Machine-learning estimates, not calculations

{"formula": "Ge", "sg": "Fd-3m", "case": "diffusion of interstitial Ta, diamond-cubic, singly positive", "xc": "ML-predicted DFT-r2SCAN", "migration barrier [eV]": 1.57}